Machine-learning estimates, not calculations

| Formula | Functional | Remark | W$_{sep}$ [J m⁻²] |
|---|---|---|---|
| interface between Be (0001) and IrO$_{2}$ (101) | estimated r2SCAN+rVV10 | this method has passed no lab check, and failed one on pairs that react | 4.66 |
| Pm$\bar{3}$m Pd$_{3}$Sn (110)/Cmce BaB$_{2}$Se$_{6}$ (001) | estimated r2SCAN+rVV10 | this method failed a lab check: work of separation | 1.3 |
| P-4m2 InGaSb2(112) [zincblende (110)] on P42/mnm MgF2(100) | estimated r2SCAN+rVV10 | - | 0.34 |
| R$\bar{3}$c LaCuO$_{3}$ (01$\bar{1}$2)/P6$_{3}$mc MoN (10$\bar{1}$0) | estimated r2SCAN+rVV10 | - | 4.83 |
| P6$_{3}$/mmc Lu (10$\bar{1}$0)/Cmcm Ta$_{3}$N$_{5}$ (110) | estimated r2SCAN+rVV10 | this method failed a lab check: work of separation | 3.89 |
| Pm$\bar{3}$m TiIr$_{3}$ (110)/R$\bar{3}$m SrSn$_{2}$As$_{2}$ (0001) | estimated r2SCAN+rVV10 | - | 2.37 |
| Fm$\bar{3}$m Fe$_{3}$Al (111)/Pm$\bar{3}$m ErMg (111) | estimated r2SCAN+rVV10 | - | 3.01 |
| Fd$\bar{3}$m YIr$_{2}$ (100)/P6$_{3}$/mmc Ti$_{2}$GaN (0001) | estimated r2SCAN+rVV10 | - | 4.92 |
| Fm-3m Au(111) on Fm-3m LaMg3(110) | estimated r2SCAN+rVV10 | - | 2.76 |
| Pm-3m NdCd(111) on R-3c Al2O3(0001) | estimated r2SCAN+rVV10 | this method failed a lab check: work of separation | 2.18 |
| interface between Cr (110) and 4H-structured SiC (11$\bar{2}$0) | estimated r2SCAN+rVV10 | this method failed its lab check | 3.76 |
| P$\bar{4}$m2 AlInAs$_{2}$ (100) [zincblende (110)]/Pm$\bar{3}$m CsPbCl$_{3}$ (100) | estimated r2SCAN+rVV10 | - | 0.6 |
| Pnma ZrPtGe (001)/Fm$\bar{3}$m RbCl (100) | estimated r2SCAN+rVV10 | this method failed a lab check: work of separation | 0.5 |
| Fm-3m Rb2Te(110) on Fm-3m CaSe(100) | estimated r2SCAN+rVV10 | - | 0.33 |
| Pm-3m ZrRh3(100) on R-3c LaCuO3(01-12) | estimated r2SCAN+rVV10 | - | 6.16 |
| Fm$\bar{3}$m Rh (100)/C2/m TaTe$_{2}$ (20$\bar{1}$) | estimated r2SCAN+rVV10 | - | 1.94 |
| Pm-3m Ca3PN(100) on P42/mnm SnO2(100) | estimated r2SCAN+rVV10 | - | 1.65 |
| F$\bar{4}$3m TaRuSb (110)/Fd$\bar{3}$m MgSc$_{2}$S$_{4}$ (110) | estimated r2SCAN+rVV10 | - | 1.58 |
| Pm-3m VIr3(110) on Fm-3m YB12(110) | estimated r2SCAN+rVV10 | - | 4.85 |
| I4/mcm Hf$_{2}$Si (001)/P6$_{3}$/mmc Zr (0001) | estimated r2SCAN+rVV10 | - | 3.99 |
| Cmcm BaPd (010)/Fm$\bar{3}$m NiSi$_{2}$ (110) | estimated r2SCAN+rVV10 | - | 1.26 |
| P2$_{1}$3 PtAl (111)/Cmcm ZrTe$_{5}$ (010) | estimated r2SCAN+rVV10 | - | 1.19 |
| Cmcm CsCuO (110)/I4/m CsAgO (101) | estimated r2SCAN+rVV10 | - | 0.51 |
| P63/mmc La(0001) on I4/mcm RbN3(001) | estimated r2SCAN+rVV10 | this method failed a lab check: work of separation | 0.92 |